Estimated by a model fitted to DFT

Calculations on Pm-3m ScPt3(111) on P6/mmm BaAg5(11-21) with ML-estimated r2SCAN+rVV10 yield an ideal work of separation of 2.4 J/m².
Calculations on Pm-3m CsPbF3(110) on F-43m AlAs(110) with ML-estimated r2SCAN+rVV10 yield an ideal work of separation of 1 J/m².
With ML-estimated r2SCAN+rVV10, we obtain for YZn (111)/PdHg (110) an ideal work of separation of 2.54 J/m².
With ML-estimated r2SCAN+rVV10, we obtain for Pmmn CrSBr(001) on P-43m Cu3TaTe4(110) an ideal work of separation of 0.22 J/m².
With ML-estimated r2SCAN+rVV10, we obtain for NbTe4 (100)/hexagonal CdSe (10-10) (remark: this method failed a lab check: work of separation) an ideal work of separation of 0.35 J/m².
With ML-estimated r2SCAN+rVV10, we obtain for Immm V3B4(110) on Fm-3m NbN(100) an ideal work of separation of 3.89 J/m².
With ML-estimated r2SCAN+rVV10, we obtain for BaAg5 (10-10)/PbO (100) (remark: this method failed a lab check: work of separation) an ideal work of separation of 0.56 J/m².
Calculations on LiPd (0001)/ScNbO4 (110) with ML-estimated r2SCAN+rVV10 (remark: this method failed a lab check: work of separation) yield an ideal work of separation of 1.33 J/m².